Neural-network predictions

According to ML-DFT (r2SCAN), Er3MnPt2Y3 (space group Cmcm, #63) has an interband ε2 (0.5 eV) of 65.